# Predictions of a model fitted to DFT for known or invented materials (not calculations)

MnMgY2O6 (No. 12)
functional: ML-r²SCAN
bulk modulus: 173 GPa

cadmium tin arsenide (CdSnAs2) (No. 122)
functional: ML-r²SCAN+rVV10
bulk modulus: 57 GPa

Zr7O12 (No. 148)
functional: ML-r²SCAN
bulk modulus: 181 GPa

Bi2LaRb3Te6 (No. 12)
functional: ML-r²SCAN+rVV10
bulk modulus: 28.6 GPa

V3Ti5N2 (No. 12)
functional: ML-r²SCAN
bulk modulus: 163 GPa

LiSn4Se8 (C2/m)
functional: ML-r²SCAN
bulk modulus: 29.2 GPa

Ni2TcNb5B6 (No. 38)
functional: ML-r²SCAN
bulk modulus: 280 GPa

HgLiAsO4 (No. 10)
functional: ML-r²SCAN+rVV10
bulk modulus: 61 GPa

CaPt5Ge (P4/mmm)
functional: ML-r²SCAN
bulk modulus: 174 GPa

Pa3GdNd2O12 (No. 70)
functional: ML-r²SCAN
bulk modulus: 183 GPa

Gd7Zr21Ti4C28N3 (Fddd)
functional: ML-r²SCAN
bulk modulus: 201 GPa

Ta3YO9 (No. 11)
functional: ML-r²SCAN+rVV10
bulk modulus: 157 GPa